Estimates, from a fitted model

Columns: ML-estimated mean atomic volume [Å³ per atom]; ML-estimated Debye temperature Θ_D [kelvin]; ML-estimated linear thermal expansion coefficient [10⁻⁶/K]
CoSi<sub>5</sub>B<sub>8</sub>H<sub>3</sub>IO<sub>2</sub>, 14.40, 420, 12.5
Ag<sub>2</sub>SiRh<sub>5</sub>B<sub>2</sub>, 12.80, 331, 10.2
KP5S15Sr2, 24.2, 234, 18.0
NdSbS, 25.0, 268, 13.7
KYNiWO<sub>6</sub>, 12.21, 428, 10.9
Y3S4, 21.6, 330, 12.5
Ag<sub>0.97</sub>Na<sub>0.03</sub>Pb<sub>2</sub>Br<sub>5</sub>, 29.1, 126, 29.4
MgSrCr2O8, 13.96, 406, 10.2
FeCuHPbO<sub>5</sub>, 11.04, 333, 8.7
barite-type SrBeF<sub>4</sub>, 12.50, 385, 17.1
Si<sub>6</sub>H<sub>5</sub>C<sub>6</sub>As<sub>2</sub>Pb, 13.48, 373, 11.0
Rb<sub>3</sub>TaOSe<sub>3</sub>, 32.7, 134, 30.0
Eu<sub>2</sub>H<sub>2</sub>C, 16.70, 252, 17.9
Eu5Mn2Sb5F, 29.1, 196, 18.2
RbAsS₃Hg, 27.1, 156, 25.0
Ag<sub>3</sub>HSe, 16.76, 163, 23.0
Y2CaNiO5 (Pnma), 12.46, 455, 11.6
Ag<sub>2</sub>Sn, 19.42, 190, 23.2
Cs9AlC2O6F8, 21.7, 172, 28.5
Ca<sub>3</sub>Nd<sub>4</sub>Pt<sub>4</sub>, 25.7, 181, 13.9
Na<sub>3</sub>LaV<sub>2</sub>O<sub>8</sub>, 14.20, 378, 15.9
LuNiW2O8, 11.36, 379, 8.2
NaFeBO<sub>3</sub> (P2<sub>1</sub>/c), 10.81, 480, 14.4
Ca3Be2P4Na10O20, 11.99, 521, 16.3